Estimated by a model fitted to DFT

Within surrogate DFT-r2SCAN, vacancy-mediated vanadium diffusion on the silicon sublattice in cubic elemental silicon (Si) (Fd-3m) (diamond-cubic, q = -1) is found to have a migration barrier of 1.79 eV.
The lithium–beryllium complex (Li_i–Be_Si) in 4H-carborundum was studied in estimated DFT-HSE06, where its binding energy (positive if they attract) (Fermi level at mid-gap) equals 2.1 eV.
Diffusion of the N_O-Vac_O complex in cubic diindium trioxide (In2O3) (Ia-3) (bixbyite, q = -1) was studied in surrogate DFT-r2SCAN, where its migration barrier equals 2.36 eV.
Within ML-DFT-HSE06, Zr on Al's site next to interstitial F in α-Al2O3 (R-3c) is found to have a binding energy (positive if they attract) (between neutral defects) of 5.47 eV.
The nitrogen–fluorine complex (N_As–F_As) in ZB gallium monoarsenide was studied in ML-predicted DFT-HSE06 (remark: shallow levels aren't counted), where its transition level above valence band (+1/0) equals 0.67 eV.
The copper–lutetium complex (Cu_i–Lu_Zr) in baddeleyite (zirconium(IV) oxide) was studied in ML-predicted DFT-HSE06, where its binding energy (positive if they attract) (Lu_Zr(0) + Cu_i(+2) → Lu_Zr–Cu_i(+2)) equals 0.68 eV.
Within estimated DFT-HSE06, Al on Si's site next to K on Si's site in α-quartz SiO2 (P3221) (remark: shallow levels aren't counted) is found to have a transition level above valence band (0/-1) of 2.34 eV.
Within ML-predicted DFT-HSE06, the lithium–arsenic complex (Li_i–As_Zn) in wurtzite zinc monoxide (remark: shallow levels aren't counted) is found to have a transition level above valence band (+2/+1) of 2.44 eV.